Output of a DFT surrogate for known or invented materials (not simulated directly).

With ML-r²SCAN+rVV10 and r²SCAN, we obtain for Li₆TaNbS₈ (P4̄m2, no. 115) a maximum longitudinal piezoelectric strain constant of 3 pC/N.